{"compound": "Al0.8125Ga0.1875As/AlSb on InP(001)", "method": "ML-HSE06+SOC", "remark": "this method failed a lab check", "hole barrier from the first layer into the second [eV]": -0.75}
{"compound": "AlSb/Hg0.0625Zn0.1875Cd0.75S on InP(001)", "method": "ML-HSE06+SOC", "remark": "this method failed a lab check", "hole barrier from the first layer into the second [eV]": 1.77}